Machine-learning estimates, not calculations

ML-r2SCAN+rVV10 predicts that orthorhombic LaInO3(100)/cubic TlBr(110) has a separation work of 0.84 J/m^2.

ML-r2SCAN+rVV10 gives hexagonal AlB2(10-11)/orthorhombic SrZnO2(001) (remark: this method failed a lab check: work of separation) a separation work of 1.63 J/m^2.

ML-r2SCAN+rVV10 predicts that tetragonal TiGa3(101)/hexagonal Sc2O2S(0001) (remark: this method failed a lab check: work of separation) has a separation work of 0.68 J/m^2.

ML-r2SCAN+rVV10 predicts that R-3m Bi(01-15) on Fm-3m Mg2Ge(111) (remark: this method failed a lab check: work of separation) has a separation work of 0.64 J/m^2.

ML-r2SCAN+rVV10 gives cubic Laves phase MgCu2(100)/orthorhombic MoGe2(101) a separation work of 2.6 J/m^2.

ML-r2SCAN+rVV10 predicts that Pm-3m YPt3(100) on Cmcm BaPd(010) has a separation work of 2.23 J/m^2.

ML-r2SCAN+rVV10 predicts that I4/mmm VNi3(001) on Pna21 CdP2(010) (remark: this method failed a lab check: work of separation) has a separation work of 2.73 J/m^2.

ML-r2SCAN+rVV10 predicts that palmierite-type Ba3V2O8(0001)/trigonal SnSe2(0001) has a separation work of 0.29 J/m^2.

ML-r2SCAN+rVV10 predicts that the Ir(111)/B-terminated Mo2B(001) interface (remark: this method has passed no lab check, and failed one on pairs that react) has an ideal work of separation (W_sep) of 4.8 J/m^2.

ML-r2SCAN+rVV10 gives Pmmn TaNi3(100) on P3221 SiO2(01-11) (remark: this method failed a lab check: work of separation) a separation work of 2.26 J/m^2.

ML-r2SCAN+rVV10 predicts that the Pb(001)/ZrSiO4(100) interface (remark: this method failed a lab check: a work of adhesion's change between two substrates) has an ideal work of separation (W_sep) of 0.45 J/m^2.

ML-r2SCAN+rVV10 gives tetragonal Ta2Ni(110)/proustite Ag3AsS3(11-20) (remark: this method failed a lab check: work of separation) a separation work of 3.16 J/m^2.

ML-r2SCAN+rVV10 predicts that cubic YPt3(100)/orthorhombic NbB(010) has a separation work of 5.32 J/m^2.

ML-r2SCAN+rVV10 predicts that Fd-3m NdMg2(100) on R-3m RbSmS2(10-14) (remark: this method failed a lab check: work of separation) has a separation work of 1.17 J/m^2.

ML-r2SCAN+rVV10 predicts that cubic FeCo(110)/hexagonal Nb3S4(10-10) has a separation work of 2.06 J/m^2.

ML-r2SCAN+rVV10 predicts that orthorhombic Cu3Sn(100)/cubic Laves phase YRh2(111) has a separation work of 3.04 J/m^2.

ML-r2SCAN+rVV10 gives I41md NbP(001) on Pm-3n Nb3Pt(100) a separation work of 4.79 J/m^2.

ML-r2SCAN+rVV10 predicts that AgMg(110) on PtSi(111) (MnP structure) (remark: this method has passed no lab check, and failed one on pairs that react) has an ideal work of separation (W_sep) of 2.32 J/m^2.

ML-r2SCAN+rVV10 gives P-6m2 NbN(10-10) on F-43m CdS(100) (remark: this method failed a lab check: work of separation) a separation work of 0.6 J/m^2.

ML-r2SCAN+rVV10 predicts that rhombohedral Pt2Te3(0001)/tetragonal CuAu(001) has a separation work of 1.59 J/m^2.

ML-r2SCAN+rVV10 gives oP10-CrB4(100)/defect chalcopyrite ZnIn2Se4(001) (remark: this method failed a lab check: work of separation) a separation work of 2.64 J/m^2.

ML-r2SCAN+rVV10 predicts that cubic Mo3Si(100)/NiAs-type RhTe(10-10) has a separation work of 2.78 J/m^2.

ML-r2SCAN+rVV10 gives cubic LaNi2(111)/half-Heusler TaRuSb(100) (remark: this method failed a lab check: work of separation) a separation work of 2.25 J/m^2.

ML-r2SCAN+rVV10 predicts that Fm-3m Au(100) on C2/m Ni3Sn4(20-1) has a separation work of 2.21 J/m^2.